Learned estimates of DFT results (not calculations)

## Y8As3PTe3 [No. 1]
ML-r2SCAN+rVV10 results
heat of formation: -1.64 eV per atom

## a-ZrO2 with a crystalline Ta3Lu overlayer, with 4.5 interfacial O atoms per nm²
ML-r²SCAN results
remark: a learned potential made the glass
rigid work of separation: 3.91 J/m2